Machine-learning estimates, not calculations

compound	theory	remark	separation work [J m⁻²]
Ce(001) coating on CdF₂(111) (fluorite structure)	ML-predicted r²SCAN+rVV10	this method failed a lab check: a work of adhesion's change between two substrates	2.6